{"formula": "LaGaWO6", "sg": "P6_3/m, no. 176", "case": "copper on the gallium site, Δμ at the growth limit of lowest defect ΔH_f", "xc": "ML-r2SCAN with HSE06 band edges", "remark": "further charges may be stable", "formation energy with the Fermi level at midgap [eV]": 0.76}
{"formula": "AgGaS2", "sg": "I-42d, no. 122", "case": "cobalt on the silver site, Δμ at the growth limit of lowest defect ΔH_f", "xc": "ML-r2SCAN with HSE06 band edges", "remark": "further charges may be stable", "formation energy with the Fermi level at midgap [eV]": 0.35}
{"formula": "BaLa2PtO5", "sg": "P4/mbm, no. 127", "case": "zirconium on the lanthanum site, Δμ at the growth limit of lowest defect ΔH_f", "xc": "ML-r2SCAN with HSE06 band edges", "remark": "further charges may be stable", "formation energy with the Fermi level at midgap [eV]": 2.54}
{"formula": "Sr2Zr3O8", "sg": "C2/m, no. 12", "case": "fluorine on the oxygen site, Δμ at the growth limit of lowest defect ΔH_f", "xc": "ML-r2SCAN with HSE06 band edges", "remark": "further charges may be stable", "formation energy with the Fermi level at midgap [eV]": -1.28}
{"formula": "Cd4SeS3", "sg": "Pmn2_1, no. 31", "case": "nitrogen on the sulfur site", "xc": "an ML model of the study of a defect (r2SCAN+rVV10, against HSE06's band edges, with one trapped carrier's self-interaction removed)", "remark": "further charges may be stable", "defect formation enthalpy at mid-gap E_F under the growth conditions most favourable to the defect [eV]": 2.98}
{"formula": "Ga2Sc2As2O9", "sg": "Pbam, no. 55", "case": "zinc on the gallium site, Δμ at the growth limit of lowest defect ΔH_f", "xc": "ML-r2SCAN with HSE06 band edges", "remark": "further charges may be stable", "formation energy with the Fermi level at midgap [eV]": 0.29}
{"formula": "IrPbO4", "sg": "I4_1/a, no. 88", "case": "fluorine on the oxygen site, Δμ at the growth limit of lowest defect ΔH_f", "xc": "ML-r2SCAN with HSE06 band edges", "remark": "further charges may be stable", "formation energy with the Fermi level at midgap [eV]": 0.20}
{"formula": "CaAgSb", "sg": "Pnma, no. 62", "case": "praseodymium on the antimony site, Δμ at the growth limit of lowest defect ΔH_f", "xc": "ML-r2SCAN+rVV10 with HSE06 band edges", "remark": "further charges may be stable", "formation energy with the Fermi level at midgap [eV]": 3.09}
{"formula": "Ca2Ge7O16", "sg": "P-4b2, no. 117", "case": "interstitial strontium atom", "xc": "an ML model of the study of a defect (r2SCAN, against HSE06's band edges, with one trapped carrier's self-interaction removed)", "remark": "further charges may be stable", "defect formation enthalpy at mid-gap E_F under the growth conditions most favourable to the defect [eV]": -0.72}
{"formula": "CdAl2SnN4", "sg": "Pmn21", "case": "Al on Sn's site, in the growth that favours it most", "xc": "ML-r2SCAN with HSE06 band edges", "remark": "further charges may be stable", "formation energy with the Fermi level at midgap [eV]": 1.09}
{"formula": "ZnP2S6", "sg": "C2/c", "case": "Al on Zn's site, in the growth that favours it most", "xc": "ML-r2SCAN with HSE06 band edges", "remark": "further charges may be stable", "formation energy with the Fermi level at midgap [eV]": 0.94}
{"formula": "MgSe", "sg": "P6_3mc, no. 186", "case": "nickel on the magnesium site, Δμ at the growth limit of lowest defect ΔH_f", "xc": "ML-r2SCAN+rVV10 with HSE06 band edges", "remark": "further charges may be stable", "formation energy with the Fermi level at midgap [eV]": 0.82}